Crystal  Symmetry  System  Theory  Remark  Result
Au3Ga on amorphous HfSiO4  -  -  ML-r²SCAN  a learned potential made the glass; this method failed a lab check  effective work function (EWF) 4.6 eV
Sr2CaGe3N6  I-42d, #122  -  ML-r²SCAN  -  effective mass (holes) 1.7 m0
Mg12BeHg4Se17  Pmn21, #31  (110) surface plane, from the bulk band edges  ML-HSE06  -  valence band maximum below the vacuum level 6.5 eV
BaSnO3(100)/InP(110)  -  -  ML-r2SCAN+rVV10 with HSE06 band edges  -  valence-band offset (BaSnO3 minus InP) -1.9 eV
amorphous W0.83Ba0.11Sr0.06O2.66  -  -  ML-r2SCAN+rVV10  a learned potential made the glass  E-modulus 35 GPa
CuZn(110)/anatase-structured TiO2(001) interface  -  -  ML-r2SCAN+rVV10  this method failed a lab check  interface separation energy 0.9 J/m^2
Ti3C  P6322  (20-21) surface  ML-r²SCAN  -  vacuum work function 3.5 eV
film of MgB2 on GaN(000-1)  -  -  ML-r2SCAN with HSE06 band edges  this method failed a lab check  Schottky barrier to the conduction band 0.1 eV
CuV4O10·4H2O  P-1, #2  (11-1) surface plane, from the bulk band edges  ML-r2SCAN+U  -  valence band maximum below the vacuum level 6.4 eV
Sr2MgAsP  Cmc21, #36  for T = 300 K  ML-r²SCAN  -  lattice thermal conductivity κl in the absence of isotopic disorder 3.0 W m-1 K-1
amorphous Ge36Sb13Te51  -  -  an ML model of a learned potential  -  volumetric mass density 5.6 g/cm3
CsRuInH6  P312  temperature: 300  ML-r²SCAN  -  r2SCAN-BTE orientationally averaged lattice thermal conductivity at 300 K in the isotopically pure limit 3.1 W m-1 K-1
KCl(100)/Mg4Ta2O9(0001)  -  -  ML-r2SCAN+rVV10 with HSE06 band edges  -  valence-band offset (KCl minus Mg4Ta2O9) -0.5 eV
crystalline Y3Cu gate on a-HfO2, with 2 O/nm² at the interface  -  -  ML-r²SCAN  a learned potential made the glass; this method failed a lab check  effective work function (EWF) 3.4 eV
La2O2Se(0001) covered by Ag(111)  -  -  ML-r2SCAN+rVV10  this method failed a lab check  work of separation per unit area 0.8 J/m^2
Bi  R-3m, #166  dilute Mo solute  ML-r2SCAN+rVV10  -  dissolution energy from the elemental solute 3.2 eV
amorphous Zn0.42Hf0.3Mg0.28O1.3  -  -  ML-r2SCAN+rVV10  a learned potential made the glass  E-modulus 116 GPa
ordered Sc0.75In0.25N  P4/nmm, #129  for T = 300 K  ML-r²SCAN  -  lattice thermal conductivity κl in the absence of isotopic disorder 13 W m-1 K-1
LaGaO3(001) covered by Ti5Si4(001)  -  -  ML-r2SCAN+rVV10  this method failed a lab check  work of separation per unit area 2.4 J/m^2
Ba2NiPtO6  P31m, #157  (10-10) surface plane, from the bulk band edges  ML-r²SCAN  -  valence band maximum below the vacuum level 3.9 eV
AgHg2GaS4  I-4, #82  Ag on the Ga site, at the allowed chemical potentials that minimize its formation energy  ML-r2SCAN with HSE06 band edges  further charges may be stable  midgap formation energy 1.2 eV
Mg2AlSbO6  R-3, #148  -  ML-r²SCAN  without LO-TO splitting  highest phonon wavenumber at q = 0 (without LO–TO splitting) 754 1/cm
CaNbF5  C2/c, #15  -  ML-r2SCAN+U  without LO-TO splitting  highest phonon wavenumber at q = 0 (without LO–TO splitting) 596 1/cm
Sr7Hf(BO3)6  R-3, #148  Sr on the Hf site, at the allowed chemical potentials that minimize its formation energy  ML-r2SCAN with HSE06 band edges  further charges may be stable  midgap formation energy -0.2 eV